Neural-network predictions for real and hypothetical materials (not calculations)

Q: What does ML-r2SCAN with HSE06 band edges give for LaSn3 on GaAs(110) (remark: this method failed a lab check)?
A: The n-type Schottky barrier height is 0.7 eV.

Task: estimate the ML-r2SCAN with HSE06 band edges result for the Nb₄N₅/6H-SiC (000-1) interface (remark: this method failed a lab check).
Answer: n-type Schottky barrier height 1.4 eV